Output of a DFT surrogate for materials that may not exist:

formula	symmetry	system	functional	remark	result
amorphous (Bi2O3)0.587(TeO2)0.413	-	-	ML-r2SCAN+rVV10	a learned potential made the glass	Young modulus 40.8 GPa
tetragonal AgZn2BiS4	I-42m	(101)-oriented surface, from the bulk band edges	ML-r2SCAN	-	valence band maximum below the vacuum level 5.60 eV